Surrogate-model predictions for real and hypothetical materials.

Task: estimate the ML-r2SCAN+rVV10 with HSE06 band edges result for a sulfur-on-sodium antisite defect in Na3GaS3 (P2_1/c, No. 14) (remark: further charges may be stable).
Answer: trap level Et − Ev (0/-) 1.44 eV

Q: What does ML-hybrid DFT (HSE06) give for selenium replacing antimony in Zr2Ru2GaSb (I-42d, No. 122) (remark: further charges may be stable)?
A: The trap level Et − Ev (0/-) is 1.11 eV.

Q: What does ML-r2SCAN with HSE06 band edges give for a vacant oxygen site in Ag2Y2SeO3 (C2, No. 5) (remark: further charges may be stable)?
A: The trap level Et − Ev (0/-) is 2.21 eV.

Task: estimate the ML-hybrid DFT (HSE06) result for hydrogen at an interstitial site in ScGaS3 (Cc, No. 9) (remark: further charges may be stable).
Answer: trap level Et − Ev (0/-) 2.30 eV

Task: estimate the ML-DD-RSH-CAM result for a vacant sulfur site in As2TeS2 (C2/c, No. 15) (remark: further charges may be stable).
Answer: trap level Et − Ev (0/-) 1.25 eV

Task: estimate the ML-r2SCAN+rVV10 with HSE06 band edges result for a vacant bismuth site in HfCoBi (F-43m, No. 216) (remark: further charges may be stable).
Answer: trap level Et − Ev (0/-) 0.76 eV

Task: estimate the ML-hybrid DFT (HSE06) result for magnesium replacing aluminum in Ag2InAlTe4 (I-4, No. 82) (remark: further charges may be stable).
Answer: trap level Et − Ev (0/-) 0.05 eV

Task: estimate the ML-hybrid DFT (HSE06) result for magnesium replacing gallium in GaSb (P6_3mc, No. 186) (remark: further charges may be stable).
Answer: trap level Et − Ev (0/-) 0.02 eV

Q: What does ML-r2SCAN+rVV10 with HSE06 band edges give for magnesium replacing scandium in ScSb3Te6 (R-3m, No. 166) (remark: further charges may be stable)?
A: The trap level Et − Ev (0/-) is 0.00 eV.

Task: estimate the ML-hybrid DFT (HSE06) result for Se vacancy in RbNaCoMnSe3 (P212121) (remark: further charges may be stable).
Answer: trap level Et − Ev (0/-) 2.08 eV

Q: What does ML-r2SCAN with HSE06 band edges give for interstitial zirconium in ZrGeO4 (I4_1/amd, No. 141) (remark: further charges may be stable)?
A: The trap level Et − Ev (0/-) is 5.11 eV.

Task: estimate the ML-r2SCAN with HSE06 band edges result for interstitial fluorine in Li3InF6 (P2_1/c, No. 14) (remark: further charges may be stable).
Answer: trap level Et − Ev (0/-) 2.77 eV

Q: What does ML-r2SCAN with HSE06 band edges give for tin replacing bismuth in Zr2Pt2GaBi (I-42d, No. 122) (remark: further charges may be stable)?
A: The trap level Et − Ev (0/-) is 0.01 eV.

Q: What does ML-r2SCAN+rVV10 with HSE06 band edges give for interstitial H in YMnAlS4 (Imma) (remark: further charges may be stable)?
A: The trap level Et − Ev (0/-) is 1.27 eV.

Task: estimate the ML-DD-RSH-CAM result for a nitrogen-on-sulfur antisite defect in Ca(SON)2 (C2/c, No. 15) (remark: further charges may be stable).
Answer: trap level Et − Ev (0/-) 2.59 eV

Task: estimate the ML-r2SCAN with HSE06 band edges result for manganese replacing aluminum in CaAl2O4 (P2_1/m, No. 11) (remark: further charges may be stable).
Answer: trap level Et − Ev (0/-) 3.94 eV